Estimates for ideal, clean interfaces

* R-3 Ba2BiSbO6(11-20) on P21/m HfS3(001): ML-predicted r2SCAN+rVV10 work of separation 0.32 J/m²
* film of tetragonal Ta₄N₅(001) on tetragonal TaMoN(001): ML-predicted r2SCAN+rVV10 work of separation 1.87 J/m²
* MnP-structured NiSi(011)–CuZn(110) interface: ML-predicted r2SCAN+rVV10 (remark: this method has passed no lab check, and failed one on pairs that react) work of separation 2.73 J/m²
* film of hexagonal Ti₅Si₃(10-10) on rock-salt InTe(110): ML-predicted r2SCAN+rVV10 work of separation 2.2 J/m²
* film of trigonal SrGeTeO₆(0001) on rhombohedral MgPdF₆(0001): ML-predicted r2SCAN+rVV10 work of separation 1.97 J/m²
* cuprite-structured Cu₂O(111)–Pd(111) interface: ML-predicted r2SCAN+rVV10 (remark: this method failed a lab check: a work of adhesion's change between two substrates) work of separation 2.2 J/m²
* film of orthorhombic Rb₂ZnCl₄(010) on hexagonal MoTe₂(0001): ML-predicted r2SCAN+rVV10 work of separation 0.17 J/m²
* film of rhombohedral Ni₃S₂(01-12) on rhombohedral CaSnF₆(01-12): ML-predicted r2SCAN+rVV10 (remark: this method failed a lab check: work of separation) work of separation 0.5 J/m²
* P63/mcm Ti5Si3(10-10) on P4/nmm Ta2Se(001): ML-predicted r2SCAN+rVV10 work of separation 1.99 J/m²
* P63/mmc Be(10-10) on P63mc BeO(10-10): ML-predicted r2SCAN+rVV10 (remark: this method failed a lab check: work of separation) work of separation 1.1 J/m²
* film of orthorhombic PdGe(111) on trigonal HfTe₂(0001): ML-predicted r2SCAN+rVV10 work of separation 0.9 J/m²
* film of cubic YIr₂(111) on cubic C(111): ML-predicted r2SCAN+rVV10 (remark: this method failed a lab check: work of separation) work of separation 4.28 J/m²
* film of orthorhombic NiGe(101) on rhombohedral RbTmO₂(10-14): ML-predicted r2SCAN+rVV10 (remark: this method failed a lab check: work of separation) work of separation 1.48 J/m²
* δ-MoN-structured MoN(10−11)–Co(0001) interface: ML-predicted r2SCAN+rVV10 (remark: this method has passed no lab check, and failed one on pairs that react) work of separation 3.41 J/m²
* P-421c Pd4Se(100) on Fm-3m Cu(111): ML-predicted r2SCAN+rVV10 work of separation 3.36 J/m²
* film of hexagonal Nb₂AlC(0001) on cubic CsH(100): ML-predicted r2SCAN+rVV10 (remark: this method failed a lab check: work of separation) work of separation 0.96 J/m²